Estimated by a model fitted to DFT

When cubic YPt3 (111)/trigonal PtSe2 (0001) is calculated with ML-predicted r2SCAN+rVV10, the ideal work of separation is 1.4 J/m2. We ran ML-predicted r2SCAN+rVV10 on D022 NbGa3 (101)/cubic Li2Se (111) (remark: this method failed a lab check: work of separation) and found that its ideal work of separation is 0.8 J/m2. We ran ML-predicted r2SCAN+rVV10 on Fm-3m RbBr(110) on Fddd RuAl2(111) and found that its ideal work of separation is 0.4 J/m2. We ran ML-predicted r2SCAN+rVV10 on tetragonal SnF4 (001)/rhombohedral CuInO2 (11-20) and found that its ideal work of separation is 0.5 J/m2. When hexagonal SrAs (10-10)/wurtz-kesterite Ag2ZnSiS4 (010) is calculated with ML-predicted r2SCAN+rVV10, the ideal work of separation is 1.1 J/m2. We ran ML-predicted r2SCAN+rVV10 on stannite Cu2CdSnTe4 (101)/hexagonal GaN (11-20) and found that its ideal work of separation is 0.8 J/m2. We ran ML-predicted r2SCAN+rVV10 on fluorite-type DyH2 (110)/cubic K2O (110) (remark: this method failed a lab check: work of separation) and found that its ideal work of separation is 1 J/m2. When AlB2-type ThNi2 (0001)/B2 HoRh (111) is calculated with ML-predicted r2SCAN+rVV10, the ideal work of separation is 4 J/m2.